| compound | space group | theory | WF [eV] |
|---|---|---|---|
| BiZr3Te4(100) | I4/mmm | ML-r2SCAN+rVV10 | 4.0 |